Predictions of a model fitted to DFT for materials that may not exist:

ML-r2SCAN+rVV10 predicts that amorphous La54Nb30Ga16 oxide (remark: a learned potential made the glass) has a Young modulus of 81 GPa.
ML-r2SCAN+rVV10 gives melt-quenched amorphous Sn0.73Mg0.19In0.08O1.77 (remark: a learned potential made the glass) a Young modulus of 128 GPa.
ML-DFT-r2SCAN predicts that melt-quenched amorphous Ta0.3Co0.07B0.63 (remark: a learned potential made the glass; the modulus is about 15% above a fully relaxed glass's) has a Young modulus of 279 GPa.
ML-r2SCAN+rVV10 predicts that melt-quenched amorphous boron niobium oxynitride (Nb/(B+Nb) = 0.11, N/(N+O) = 0.5) (remark: a learned potential made the glass) has a Young modulus of 91 GPa.
ML-r2SCAN+rVV10 predicts that amorphous Ge61In39 oxide (remark: a learned potential made the glass) has a Young modulus of 82 GPa.
ML-r2SCAN+rVV10 predicts that a-IWO (In:W = 66:34) (remark: a learned potential made the glass) has a Young modulus of 76 GPa.
ML-r2SCAN+rVV10 gives melt-quenched amorphous In0.71Ga0.18B0.11O1.5 (remark: a learned potential made the glass) a Young modulus of 105 GPa.
ML-r2SCAN+rVV10 predicts that melt-quenched amorphous Ge0.94Al0.06O1.97 (remark: a learned potential made the glass) has a Young modulus of 44.6 GPa.
ML-r2SCAN+rVV10 gives non-crystalline TiTaGeNbOx (Ti:Ta:Ge:Nb = 47:30:18:5) (remark: a learned potential made the glass) a Young modulus of 93 GPa.
ML-r2SCAN+rVV10 predicts that melt-quenched amorphous Si0.67P0.33O2.165 (remark: a learned potential made the glass) has a Young modulus of 60 GPa.
ML-r2SCAN+rVV10 gives amorphous B87Si13 oxynitride with 50% N (remark: a learned potential made the glass) a Young modulus of 87 GPa.
ML-r2SCAN+rVV10 predicts that melt-quenched amorphous Ge0.48In0.34Si0.18O1.83 (remark: a learned potential made the glass) has a Young modulus of 75 GPa.